Within ML-r2SCAN, Ba16GeO17 (P21/m) is found to have a high-frequency dielectric constant ε∞ (r2SCAN) of 4.2.
Within ML-r2SCAN, La(SeO3)Cl (Pnma) is found to have a high-frequency dielectric constant of 3.2.
Within ML-HSE06, Bi2SnSe4 (Cmcm) is found to have a high-frequency dielectric constant of 18.
CdNiAs2O7 (C2) was studied in ML-HSE06, on the structure from r2SCAN+U, where its high-frequency dielectric constant equals 3.4.
KInThCl6 (P-6) was studied in ML-r2SCAN and r2SCAN+rVV10, where its high-frequency dielectric constant equals 3.4.
InCrTeO6 (P321) was studied in ML-r2SCAN, where its high-frequency dielectric constant ε∞ (r2SCAN) equals 4.4.
Within ML-HSE06, on the structure from r2SCAN+U, LiCo4AlO8 (F-43m) is found to have a high-frequency dielectric constant of 4.8.
MoSe2O7 (Pmn21) was studied in ML-r2SCAN, where its high-frequency dielectric constant equals 3.8.
Within ML-r2SCAN and r2SCAN+rVV10, Ba5Hf2S11 (P-1) is found to have a high-frequency dielectric constant of 5.6.
Within ML-r2SCAN, Y2GeO4(CO3) (P-1) is found to have a high-frequency dielectric constant ε∞ (r2SCAN) of 3.5.
Within ML-HSE06, Tl2TeO2F4 (Pnma) is found to have a high-frequency dielectric constant of 3.0.
Al2TeO4 (I4/m) was studied in ML-r2SCAN, where its high-frequency dielectric constant ε∞ (r2SCAN) equals 4.2.
Within ML-r2SCAN, cadmium orthosilicate (Cd2SiO4) (Fd-3m) is found to have a high-frequency dielectric constant ε∞ (r2SCAN) of 3.9.
Cs2KPuO5 (Immm) was studied in ML-HSE06, where its high-frequency dielectric constant equals 3.4.
Within ML-r2SCAN, CaSn(SO4)3 (R3c) is found to have a high-frequency dielectric constant of 2.4.
Within ML-r2SCAN, LiAgAl2S4 (P21) is found to have a high-frequency dielectric constant ε∞ (r2SCAN) of 4.6.
Mg2VN3 (Cmc21) was studied in ML-HSEsol, where its high-frequency dielectric constant equals 5.4.
YCuOBr2 (P4/nmm) was studied in ML-r2SCAN, where its high-frequency dielectric constant equals 4.4.
Within ML-r2SCAN, ordered As2Te1.5S1.5 (P1) is found to have a high-frequency dielectric constant ε∞ (r2SCAN) of 17.
Mg2ZnFe6SbO14 (P1) was studied in ML-r2SCAN+U and HSE06, where its high-frequency dielectric constant equals 4.7.
Within ML-r2SCAN, La3Tl2At5O5 (Pc) is found to have a high-frequency dielectric constant ε∞ (r2SCAN) of 6.2.
Ba4MnRe2O12 (R-3m) was studied in ML-HSE06, where its high-frequency dielectric constant equals 4.6.
Within ML-r2SCAN+U and HSE06, InSiO4 (I41/amd) is found to have a high-frequency dielectric constant of 3.7.
Within ML-r2SCAN and r2SCAN+rVV10, Li3Y2Br9 (P21/m) is found to have a high-frequency dielectric constant of 3.3.
Within ML-r2SCAN and PBEsol+U, Ba2LuSbO6 (Fm-3m) is found to have a high-frequency dielectric constant of 4.2.
Within ML-r2SCAN, LiSiSeS (P2) is found to have a high-frequency dielectric constant ε∞ (r2SCAN) of 5.0.
Within ML-HSE06, SrAu2F8 (I422) is found to have a high-frequency dielectric constant of 2.3.
bismuth(III) fluoride (BiF3) (Pn-3m) was studied in ML-HSE06, where its high-frequency dielectric constant equals 3.2.
Within ML-HSE06, Y2Ag3ScS6 (C2/m) is found to have a high-frequency dielectric constant of 6.3.
Within ML-r2SCAN, AuSbS2 (P3121) is found to have a high-frequency dielectric constant ε∞ (r2SCAN) of 11.
Se2ZnO7 (Pmn21) was studied in ML-r2SCAN, where its high-frequency dielectric constant equals 3.0.
cadmium pyrovanadate (Cd2V2O7) (C2/c) was studied in ML-HSE06, where its high-frequency dielectric constant equals 3.8.